Rough figures, taken from calculations and perturbed at random.

Within the approximate HSE06 + SOC approximation, the valence band step from the second layer to the first layer for the interface of In0.625Ga0.375As0.75P0.25 with InP, strained to InP (001) takes the value about 0.29 eV.
This section concerns hexagonal TaB2 (0001) deposited on hexagonal GaN (10-10) (remark: this method failed a lab check: a barrier's change between two metals on one substrate), whose p-type SBH in approximate r2SCAN+rVV10 with HSE06 band edges is about 2.6 eV.
For reference, the approximate r2SCAN E_rel (lowest found at r = 4.18 Å, q = -2, zero at the nearest pair) for the carbon–silicon complex (C_O–Si_Hf) in hafnia (Pca2_1) is 0.87 eV.
The approximate r2SCAN+rVV10 with HSE06 band edges result for the conduction band step from the substrate to the film of the hexagonal GaN (10-10)/orthorhombic Sr2Si (100) heterojunction is about -0.46 eV.
Note that the approximate r2SCAN metastable transition level ε(-/2-) measured from the VBM for the aluminum–strontium complex (Al_Hf–Sr_Hf) in ferroelectric orthorhombic hafnia (remark: the host may rearrange around Al_Hf–Sr_Hf(-1)) is 0.83 eV.
Turning to the carbon–silicon complex (C_O–Si_In) in bixbyite indium(III) oxide (Ia-3) (remark: C_O–Si_In(+3) has rearranged away from the named sites), the approximate HSE06 association energy for neutral defects (isolated defects minus complex) amounts to about 1.73 eV.
The association energy for neutral defects (isolated defects minus complex) obtained with approximate HSE06 for S on O's site next to interstitial H in wurtzite ZnO (P63mc) is 0.04 eV.
Approximate r2SCAN predicts the association energy for (In_Hf–Ta_Hf)^{2-} formed from In_Hf^{-} + Ta_Hf^{-} (isolated defects minus complex) for the indium–tantalum complex (In_Hf–Ta_Hf) in m-hafnia to be about -0.5 eV.
The short answer is that the approximate r2SCAN Em (3D, upper bound) for Br migration by the interstitial mechanism in HfZrO4 (Pc, ordered ferroelectric, charge +1) is about 2.81 eV.
